Output of a DFT surrogate (not first-principles results):

When Ac2Cu6Ge3Te11S [Pmmn] is calculated with ML-GW (G0W0@r2SCAN), the predicted least direct gap with spin-orbit coupling is 0.65 eV.

When Se4H12F10N2Th2 [P2_1/c] is calculated with ML-r2SCAN+rVV10, the predicted least direct gap with spin-orbit coupling is 3.95 eV.

We ran ML-HSE06 on RbNa3BeTlAg2Br9 [P2_1/m] and found that its predicted least direct gap with spin-orbit coupling is 4.02 eV.

When ScLiSn [F-43m] is calculated with ML-GW (G0W0@r2SCAN), the predicted least direct gap with spin-orbit coupling is 1.22 eV.

When RbVTeO5 [P2_1/c] is calculated with ML-HSE06, the predicted least direct gap with spin-orbit coupling is 4.53 eV.

We ran ML-HSE06 on Mn2TlCoSe4 [I-4] and found that its predicted least direct gap with spin-orbit coupling is 1.76 eV.

We ran ML-r2SCAN+rVV10 on Tl2HgGeSe7S [I-42m] and found that its predicted least direct gap with spin-orbit coupling is 1.20 eV.

When AgAuF4 [Fddd] is calculated with ML-r2SCAN, the predicted least direct gap with spin-orbit coupling is 1.55 eV.

When CsK2TlCl6 [R3] is calculated with ML-r2SCAN+rVV10, the predicted least direct gap with spin-orbit coupling is 3.02 eV.

When CsAgHfF6 [P312] is calculated with ML-HSE06, the predicted least direct gap with spin-orbit coupling is 5.34 eV.

When Ca4Sb2SiS11 [Cmc2_1] is calculated with ML-r2SCAN+rVV10, the predicted least direct gap with spin-orbit coupling is 2.10 eV.

We ran ML-r2SCAN on KRbHfSbF7 [P312] and found that its predicted least direct gap with spin-orbit coupling is 3.39 eV.